Q: What does ML-DFT-r2SCAN give for monoclinic SrDy₃Si₄ [P2₁/m, monoclinic]?
A: The bare plasma frequency ω_pl is 2.72 eV.

Q: What does ML-DFT-r2SCAN give for orthorhombic Nb₃Au [Cmmm, orthorhombic]?
A: The bare plasma frequency ω_pl is 5.65 eV.

Task: estimate the ML-DFT-r2SCAN result for orthorhombic Ta₂Pd₃B₆ [Cmmm, orthorhombic].
Answer: bare plasma frequency ω_pl 4.10 eV

Task: estimate the ML-DFT-r2SCAN result for rhombohedral Ta₄FePd [R3m, rhombohedral].
Answer: bare plasma frequency ω_pl 2.87 eV

Q: What does ML-DFT-r2SCAN give for monoclinic SrPd₃Ga₂ [C2/m, monoclinic]?
A: The bare plasma frequency ω_pl is 3.58 eV.

Q: What does ML-DFT-r2SCAN give for orthorhombic Hf₂Pd₅Ge₄ [Fmmm, orthorhombic]?
A: The bare plasma frequency ω_pl is 3.07 eV.

Q: What does ML-DFT-r2SCAN give for cubic Ni₂Co [Fd3̄m, cubic]?
A: The bare plasma frequency ω_pl is 6.00 eV.

Task: estimate the ML-DFT-r2SCAN result for Ti8Ag2Zn [C2/m].
Answer: bare plasma frequency ω_pl 1.62 eV

Task: estimate the ML-DFT-r2SCAN result for monoclinic Au₆Zn₅Sn [P2/m, monoclinic].
Answer: bare plasma frequency ω_pl 7.37 eV

Q: What does ML-DFT-r2SCAN give for Ti11MnO4 [P63/mmc]?
A: The bare plasma frequency ω_pl is 2.02 eV.

Task: estimate the ML-DFT-r2SCAN result for CrNi2Pt3 [Cmmm].
Answer: bare plasma frequency ω_pl 4.10 eV

Task: estimate the ML-r2SCAN+rVV10 result for trigonal Ti₂Ni₄P₃ [P3̄m1, trigonal].
Answer: bare plasma frequency ω_pl 2.52 eV

Task: estimate the ML-DFT-r2SCAN result for tetragonal YPd₇V₂ [I4/mmm, tetragonal].
Answer: bare plasma frequency ω_pl 2.93 eV

Q: What does ML-DFT-r2SCAN give for monoclinic Pt₂Pd₈Ni [C2/m, monoclinic]?
A: The bare plasma frequency ω_pl is 4.72 eV.

Q: What does ML-DFT-r2SCAN give for triclinic AlCo₂Ni₂Ge₆ [P1̄, triclinic]?
A: The bare plasma frequency ω_pl is 3.50 eV.

Q: What does ML-DFT-r2SCAN give for tetragonal SrCuIrSn₂ [P4/nmm, tetragonal]?
A: The bare plasma frequency ω_pl is 4.54 eV.